Surrogate-model predictions

We ran surrogate HSE06 on the C-on-N substitution as a nearest neighbour of the Re-on-Si substitution in orthorhombic Si2N2O and found that its complex binding energy, C_N(0) + Re_Si(+2) → C_N–Re_Si(+2) is 1.35 eV.

We ran ML-predicted HSE06 on C on Al's site next to interstitial H in wurtzite AlN and found that its binding energy of the pair in charge state -2 is 1.78 eV.

When one Fe atom in an interstitial position next to the Li_Hf substitutional defect in HfO2 in Pca21 is calculated with surrogate HSE06, the binding energy for Li_Hf(-3) + Fe_i(+2) → Li_Hf–Fe_i(-1) is 2.5 eV.

When the Sn_Al substitutional defect paired with Ta on the Al sublattice at nearest-neighbour distance in theta-Al2O3 in C2/m is calculated with ML-estimated HSE06, the charge-conserving binding energy for Sn_Al(+1) + Ta_Al(0) → Sn_Al–Ta_Al(+1) is 0.67 eV.

We ran ML-HSE06 on Zn substituting for Zr and Al substituting for Zr on neighbouring sites in Hf0.5Zr0.5O2 in hafnia's polar orthorhombic form, with Hf and Zr in alternate (001) planes and found that its complex binding energy for total charge 0 is 1.17 eV.

We ran ML-HSE06 on the C vacancy and the Ni interstitial side by side in 4H-SiC and found that its binding energy (positive if they attract) (v_C(+2) + Ni_i(0) → v_C–Ni_i(+2)) is 1.4 eV.

When Al on Ge's site next to interstitial Cr in diamond-cubic Ge in Fd-3m is calculated with ML-predicted HSE06, the complex binding energy, Al_Ge(-1) + Cr_i(+2) → Al_Ge–Cr_i(+1) is 0.88 eV.

We ran ML-HSE06 on Ti replacing a Ga atom beside Mo on the Ga site in beta-Ga2O3 and found that its binding energy for Mo_Ga(0) + Ti_Ga(0) → Mo_Ga–Ti_Ga(0) is 0.05 eV.

We ran ML-HSE06 on S on O's site next to interstitial Mn in monoclinic ZrO2 in P21/c and found that its complex binding energy for total charge +2 is 0.36 eV.

When the nearest-neighbour pair of the Si_Ga substitutional defect and one N atom in an interstitial position in In0.5Ga0.5As, with In and Ga in alternate (001) planes (the real alloy is mostly random) is calculated with estimated HSE06, the energy released by the reaction Si_Ga(+1) + N_i(0) → Si_Ga–N_i(+1) is 0.45 eV.

We ran ML-estimated HSE06 on a complex of substitutional scandium on the tin sublattice and a tantalum atom occupying a tin site in rutile SnO2 and found that its binding energy (positive if they attract) (between neutral defects) is 2.79 eV.

When the nearest-neighbour pair of a single Ba atom replacing B and Sb at a site normally held by B in bulk hexagonal BN is calculated with ML-estimated HSE06, the E_B (neutral) is 1.77 eV.